Every entry in this file is a machine-learned estimate of what the listed functional would return, not a calculated or measured result. Some random noise has been added.

Estimated r2SCAN | Pd(001) on Sr-ended SrHfO3(101) (orthorhombic perovskite structure) with 1.4e15 Cl atoms per square centimetre trapped beneath the film (remark: not checked against measurements) | relaxed work of separation (impurity left on the energetically preferred surface) | 0.9 J/m²
The estimated HSE06 functional places the pair dissociation energy (energy needed to split the neutral pair into isolated neutral defects) for a single Mn atom replacing Ge in the first coordination shell of one B atom in an interstitial position in SiGe, ordered as zinc blende (the real alloy is random) at about 3.9 eV.
Based on estimated HSE06, the full dissociation energy (cost of separating the cluster into a vacancy and individual dopants, all neutral) for a monovacancy with two Se and two Bi substituted in its first shell in silicon is estimated at 9.2 eV.
For the Se_Si substitutional defect and the Ca_Si substitutional defect on neighbouring sites in Si (Fd-3m), the neutral-state binding energy expected from estimated HSE06 is about 2.78 eV.
For the pair binding energy of vanadium occupying one Ge site as a nearest neighbour of one Co atom in place of a host Ge atom in SiGe, ordered as zinc blende (the real alloy is random) (remark: all defects neutral), estimated HSE06 yields 1.0 eV.
The estimated HSE06 prediction for the binding energy (separated minus paired, all defects neutral) of the Pd interstitial with an interstitial H atom as its nearest neighbour in zinc-blende GaSb is 1.4 eV.
